Estimates, from a fitted model

# ML-estimated band gap E_g [eV]
AgS2NO4F2: 3.53
LiPSr (No. 62): 2.08
SnGd12O20 (No. 197): 5.33
LiSi2: 0.77
CsAl0.26W1.74O6: 3.42
AgGa0.8In0.2S2: 2.49
Bi0.46Sb1.54Se2.6S0.4: 0.97
Zn0.6Ni0.4C2N2O2: 4.28
CsK(PSe4)2: 2.29
NaIn0.9Tb0.1Se2O6: 4.74
BaSbIO2: 3.29
Al3CoB7H14 (P212121): 3.88
ZnNa4P2: 1.67
NdHg2ClO3: 2.70
Cs2MnGe3Te8 (P212121): 0.94
Er0.1Lu1.9Ge2S7: 2.69
Ga3Si0.9Sn0.1Ag3Se8: 2.09
Ba2NaCu2.99Ag0.01S5: 0.39
Al1.98Ga0.02Te3: 1.91
ReAg2I6: 1.33
K3Cr2Sb3S12: 1.38
Ir0.81Rh0.09Sb0.84Se (No. 198): 0.93
SnFe3Bi2Se8: 0.46
K0.75Rb0.25H: 4.71